Machine-learning estimates for materials that may not exist

According to ML-DFT (r2SCAN), ZrRaO3(10-1) surface (P-1, #2) has an ionisation energy of 4.5 eV.